Machine-learning estimates, not calculations

compound  theory  remark  work of separation [J/m2]
ζ-Fe2N-type W2C (010)/hexagonal AgCoO2 (0001) junction  surrogate r²SCAN+rVV10  this method failed a lab check: work of separation  2.6
hexagonal ZrNi3 (0001)/β-Li3Sb (111) junction  surrogate r²SCAN+rVV10  this method failed a lab check: work of separation  1.6
MgCu2-type HfMo2 (100)/Cu3Au-type VIr3 (110) junction  surrogate r²SCAN+rVV10  -  6.1
P6/mmm CoSn(0001) on Pnma MgB4(001)  surrogate r²SCAN+rVV10  this method failed a lab check: work of separation  3.6
Pm-3m SrTl(100) on Cmcm YSi(001)  surrogate r²SCAN+rVV10  -  1.6
tetragonal Mn3Ga (001)/hexagonal CaP (10-10) junction  surrogate r²SCAN+rVV10  this method failed a lab check: work of separation  2
Ba (110)–Ta-terminated Ta2AlC (0001) interface  surrogate r²SCAN+rVV10  this method has passed no lab check, and failed one on pairs that react  1.9
β-Ta2N (11-2-1)/hexagonal MnBi (10-10) junction  surrogate r²SCAN+rVV10  -  2
orthorhombic PtSi (100)/tetragonal WSi2 (110) junction  surrogate r²SCAN+rVV10  -  2.9
orthorhombic ScGe (010)/tetragonal ZnGeAs2 (110) junction  surrogate r²SCAN+rVV10  this method failed a lab check: work of separation  1.5
P4/nmm CaHBr(001) on P63/mmc MoS2(0001)  surrogate r²SCAN+rVV10  -  0.2
trigonal Ag2F (10-10)/trigonal Nd2O2S (0001) junction  surrogate r²SCAN+rVV10  this method failed a lab check: work of separation  1.3
tetragonal V3B2 (201)/rhombohedral BaTiO3 (11-20) junction  surrogate r²SCAN+rVV10  this method failed a lab check: work of separation  2.2
body-centered cubic Na (110)/hexagonal WC (10-10) junction  surrogate r²SCAN+rVV10  -  1.7
tetragonal Ta2Ni (110)/tetragonal TaAs (001) junction  surrogate r²SCAN+rVV10  -  5.2
D8m W5Si3 (110)/orthorhombic ScAlN2 (110) [wurtzite (10-10)] junction  surrogate r²SCAN+rVV10  this method failed a lab check: work of separation  2.5